Approximate values from a learned model for materials that may not exist (not first-principles results)

## (10-11) MgZnIrPdF12 surface [R3], from the bulk band edges
ML-DFT-HSE06 results
VBM depth below vacuum: 9.74 eV

## YNi2GeP [I4mm], (100) surface
ML-DFT-r2SCAN results
work function Φ: 4.20 eV